About these data: all values are estimated by a machine-learned model of the named method and are neither calculated nor measured. Some random noise has been added.

For reference, the estimated r2SCAN bulk-to-interface transfer energy (dopant energy at the best interface site minus that in the semiconductor) for Al at a site normally held by Si at the plane of contact between Pt and SiGe(110) (remark: an idealized interface) is about -1.24 eV.
The value we adopt for the estimated r2SCAN segregation energy (dopant energy at the best interface site minus that inside the semiconductor) of the Mo interstitial at the interface of Si(001) with an overlayer of ScGe (remark: an idealized interface) is about -2.4 eV.
We report the estimated r2SCAN best-site segregation energy for an interface between Mo3Ge and Si(001) containing the Sc_i defect (remark: an idealized interface) as -3.4 eV.
Density functional theory with estimated r2SCAN puts the bulk-to-interface transfer energy (dopant energy at the best interface site minus that in the semiconductor) for Bi at a site normally held by Si in the interfacial region of Sc/SiGe(110) (remark: an idealized interface) at -1.8 eV.
With exchange and correlation described by estimated r2SCAN, the segregation energy per dopant atom for substitutional S on the Si site at the interface of WGe2 on Si(001) (remark: an idealized interface) is -1.93 eV.
Question: For P on a host lattice site at the Y5Ge3/Si(111) interface (remark: an idealized interface), what is the interface segregation energy (referenced to the dopant inside the semiconductor, negative if the best interface site attracts it) in estimated r2SCAN? Answer: -1.6 eV.
The short answer is that the estimated r2SCAN bulk-to-interface segregation energy for the Mo interstitial at the boundary between Si(001) and a film of Li (remark: an idealized interface) is -0.89 eV.
When an interface between amorphous Ta0.7Ga0.3O2.2 and Si(001) containing Li at an interstitial site (remark: an idealized interface; a learned potential made the glass) is treated with estimated r2SCAN, the bulk-to-interface segregation energy is about -2.0 eV.
For reference, the estimated r2SCAN bulk-to-interface segregation energy for an interface between Y3Ge5 (AlB2 type with ordered vacancies) and Si(111) containing the Hf_i defect (remark: an idealized interface) is about -0.2 eV.
For an interstitial Mo atom at the interface that Si(110) forms with IrSn2 (remark: an idealized interface), the estimated r2SCAN solute segregation energy (energy with the dopant at its preferred interface site less that with it in the semiconductor) is about -1.84 eV.
With the estimated r2SCAN functional, the segregation energy (dopant energy at the best interface site minus that inside the semiconductor) for the Hf (hcp)/Si(110) interface with an extra H atom between lattice sites (remark: an idealized interface) works out to -2.0 eV.
The segregation energy (energy change on moving the dopant from inside the semiconductor to its most stable interface site) obtained with estimated r2SCAN for a single Li interstitial at the buried interface of Hf5Si3-covered Si(111) (remark: an idealized interface) is -0.5 eV.
Going by estimated r2SCAN, the best-site segregation energy for Al on a host lattice site sitting between the amorphous Al0.9Mg0.1O1.45 film and the SiGe(001) surface (remark: an idealized interface; a learned potential made the glass) should be -0.69 eV.
Property: dopant segregation energy; system: a single S interstitial sitting between the NiGe film and the Ge(001) surface (remark: an idealized interface); estimated r2SCAN value: -1.0 eV.
